{"formula": "amorphous Hf₂₀Ba₉.₁Al₈.₇O₆₂.₂", "xc": "ML-r2SCAN+rVV10", "remark": "a learned potential made the glass", "E_form [eV per atom]": -3.5}
{"formula": "amorphous GeSiTeSe (atomic ratio Ge:Si:Te:Se = 4:14:32:50)", "xc": "ML-r2SCAN+rVV10", "remark": "a learned potential made the glass", "E_form [eV per atom]": -0.1}
{"formula": "amorphous Ti₂₀.₈Ta₁₀.₇O₆₈.₅", "xc": "ML-r2SCAN+rVV10", "remark": "a learned potential made the glass", "E_form [eV per atom]": -3.2}
{"formula": "amorphous Sn₂₄Ge₈.₄Zn₁.₄O₆₆.₂", "xc": "ML-r2SCAN+rVV10", "remark": "a learned potential made the glass", "E_form [eV per atom]": -1.7}
{"formula": "amorphous Al₂₇.₆Si₉.₃Na₁.₉O₆₁.₁", "xc": "ML-r2SCAN+rVV10", "remark": "a learned potential made the glass", "E_form [eV per atom]": -3.1}
{"formula": "amorphous S53Hf26Sn21 oxide", "xc": "ML-r2SCAN+rVV10", "remark": "a learned potential made the glass", "E_form [eV per atom]": -2.3}
{"formula": "amorphous GeAsS (atomic ratio Ge:As:S = 34:23:43)", "xc": "ML-r2SCAN+rVV10", "remark": "a learned potential made the glass", "E_form [eV per atom]": -0.1}
{"formula": "amorphous GeTeSeS (atomic ratio Ge:Te:Se:S = 19:16:62:3)", "xc": "ML-r2SCAN+rVV10", "remark": "a learned potential made the glass", "E_form [eV per atom]": -0.1}
{"formula": "amorphous Si37H63 at 2.288 g/cm³", "xc": "ML-r2SCAN+rVV10", "remark": "a learned potential made the glass", "E_form [eV per atom]": 0.2}
{"formula": "amorphous Hf–Y–Al–O–N (20.6 at.% Hf, 11.7 at.% Y, 8.1 at.% Al, 37.6 at.% O and 22.1 at.% N)", "xc": "ML-r2SCAN+rVV10", "remark": "a learned potential made the glass", "E_form [eV per atom]": -2.9}
{"formula": "amorphous Ta₂₃.₆Mg₈.₇O₆₇.₇", "xc": "ML-r2SCAN+rVV10", "remark": "a learned potential made the glass", "E_form [eV per atom]": -3.0}
{"formula": "amorphous GeAsSe (atomic ratio Ge:As:Se = 18:45:37)", "xc": "ML-r2SCAN+rVV10", "remark": "a learned potential made the glass", "E_form [eV per atom]": 0.0}
{"formula": "amorphous In26Sb26Si9Se39", "xc": "ML-r2SCAN+rVV10", "remark": "a learned potential made the glass", "E_form [eV per atom]": -0.3}
{"formula": "amorphous HfSiO (atomic ratio Hf:Si:O = 11:84:5, mass density 2.608 g cm⁻³)", "xc": "ML-r2SCAN+rVV10", "remark": "a learned potential made the glass", "E_form [eV per atom]": -0.1}
{"formula": "amorphous Fe43Al27Co18Cr12", "xc": "ML-r2SCAN", "remark": "a learned potential made the glass", "E_form [eV per atom]": 0.0}
{"formula": "amorphous Ta55Zr37Y8 oxide", "xc": "ML-r2SCAN+rVV10", "remark": "a learned potential made the glass", "E_form [eV per atom]": -3.3}
{"formula": "amorphous Ta₂₀.₅Nb₆.₄La₂.₃O₇₀.₈", "xc": "ML-r2SCAN+rVV10", "remark": "a learned potential made the glass", "E_form [eV per atom]": -3.1}
{"formula": "amorphous Sc₁₅.₅Si₁₁.₃Ga₁₀.₉O₆₂.₃", "xc": "ML-r2SCAN+rVV10", "remark": "a learned potential made the glass", "E_form [eV per atom]": -3.0}
{"formula": "amorphous Si₁₅Zr₁₃.₃Ti₅O₆₆.₇", "xc": "ML-r2SCAN+rVV10", "remark": "a learned potential made the glass", "E_form [eV per atom]": -3.3}
{"formula": "amorphous Zr–Al–O–N (26.6 at.% Zr, 13.1 at.% Al, 35.6 at.% O and 24.7 at.% N)", "xc": "ML-r2SCAN+rVV10", "remark": "a learned potential made the glass", "E_form [eV per atom]": -2.7}
{"formula": "amorphous Hf61La25Si10Ba4 oxynitride with 45% N", "xc": "ML-r2SCAN+rVV10", "remark": "a learned potential made the glass", "E_form [eV per atom]": -2.7}
{"formula": "amorphous Ta43Te32Hf25 oxide", "xc": "ML-r2SCAN+rVV10", "remark": "a learned potential made the glass", "E_form [eV per atom]": -2.6}
{"formula": "amorphous Al69La24Nb7 oxide", "xc": "ML-r2SCAN+rVV10", "remark": "a learned potential made the glass", "E_form [eV per atom]": -3.4}
{"formula": "amorphous La₁₅.₂Sc₁₂.₄Al₁₂.₄O₆₀", "xc": "ML-r2SCAN+rVV10", "remark": "a learned potential made the glass", "E_form [eV per atom]": -3.6}